These calculated values have been blurred a little, so none is exact.

Approximate r2SCAN | P migration by the interstitial mechanism in HfZrO4 (Pc, ordered ferroelectric, charge +5) (remark: r2SCAN's barrier changed by -0.33 eV from the smaller supercell to the larger, so it may not be converged in the cell's size) | migration energy along [1 0 0] | about 1.68 eV
The predicted migration energy along [0 0 1] for Si_i migration in rutile SnO2 (P4_2/mnm, 4+ charge state) (remark: In r2SCAN a form with the displaced host atom further from the guest, or the host further rearranged, lies up to 0.2 eV below the lowest compact form), using approximate r2SCAN, is 0.1 eV.
The predicted three-dimensional migration energy for migration of the Mn_Mo–v_Mo pair in bcc Mo (Im-3m), using approximate r2SCAN, is about 1.54 eV.
For Mg migration by the interstitial mechanism in HfO2 (P21/c, monoclinic, charge +2), the migration barrier in the (-1 0 2) plane at the approximate r2SCAN level of theory is 2.6 eV.
The predicted three-dimensional migration energy for interstitial vanadium diffusion in bixbyite Sc2O3 (Ia-3, 2+ charge state, unpaired electrons: 3), using approximate HSE06, is about 2.57 eV.
Turning to migration of the Fe_Y–v_Y pair in bixbyite Y2O3 (Ia-3, 3- charge state, unpaired electrons: 5), the approximate r2SCAN three-dimensional migration energy amounts to about 2.38 eV.
Note on Li_i migration in zinc-blende InP (F-43m, 1+ charge state): three-dimensional migration energy with approximate r2SCAN is 1.1 eV.
For the three-dimensional migration energy for migration of the Cu_Cd–v_Cd pair in zinc-blende CdTe (F-43m, 2- charge state, unpaired electrons: 1), the approximate HSE06 value is 0.8 eV.
